# Values estimated by a neural network for materials that may not exist (not calculations)

At the ML-r²SCAN+rVV10 with HSE06 band edges level, the RuAs₂(101)/BaHI(001) interface shows a valence offset (film less substrate) of 1.52 eV.